Estimated by a model fitted to DFT

ML-HSE06 predicts that the first-neighbour pair formed by the Lu_Hf substitutional defect and Si at a site normally held by Hf in HfO2 [Pca21] has a fixed-charge binding energy (q = -2) of 0.06 eV.
ML-estimated HSE06 gives a nearest-neighbor pair of a sodium interstitial and lutetium at a boron site in BN [F-43m] a binding energy at E_F = the valence band's top of 0.11 eV.